Approximate values from a learned model for materials that may not exist

[ML-r2SCAN+rVV10] a-Si0.43B0.29Zn0.28O1.575 (remark: a learned potential made the glass): density = 2.8 g/cm³